A fitted model's guesses for known or invented materials.

ML-DFT (r2SCAN) run on Hg5In2S8 (C2) finished: shear modulus = 14.9 GPa
ML-DFT (r2SCAN) run on Ba2PuNb2Cu2Pt3Se13(010) slab (Pc, no. 7) finished: surface energy = 0.47 J/m2
ML-HSE06 + spin-orbit coupling run on Si0.6875Ge0.28125Sn0.03125/GaAs0.625Sb0.375 on Si0.21875Ge0.78125(110) (remark: this method failed a lab check) finished: electron barrier from the first layer into the second = 0.21 eV
ML-DFT (r2SCAN) run on intermetallic MnFe3Ga2(100) slab (Cmmm, no. 65) finished: work function = 4.52 eV
ML-r²SCAN+U run on titanium zinc oxide (TiZnO3) (Pba2, no. 32), (100)-oriented surface finished: surface energy = 1.21 J/m2
ML-r²SCAN+rVV10 run on amorphous (SiO2)0.71(Y2O3)0.148(Al2O3)0.142 (remark: a learned potential made the glass) finished: Young's modulus = 87 GPa
ML-r²SCAN with HSE06 band edges run on triclinic Ag2Mo2O7, N substituting for O (remark: further charges may be stable) finished: transition level above valence band (+1/0) = 0.62 eV
ML-r²SCAN+rVV10 run on amorphous Sb8P9Se83 (remark: a learned potential made the glass) finished: density = 4.29 g/cm³
ML-DFT (r2SCAN) run on intermetallic Fe2Co2Ni(001) slab (I4/mmm, no. 139) finished: work function = 4.25 eV
ML-r²SCAN+rVV10 with HSE06 band edges run on bismuth indium sulfide (Bi4In2S9) (P-3c1, no. 165), Mg substituting for In (remark: further charges may be stable) finished: transition level above valence band (0/-1) = 0.00 eV
ML-DFT (r2SCAN) run on TiNi3/ZnO(0001) contact finished: interface energy = -0.39 J/m²
ML-r²SCAN+rVV10 run on monolayer InSe on Ni(111) finished: unrelaxed work of separation = 1.01 J/m²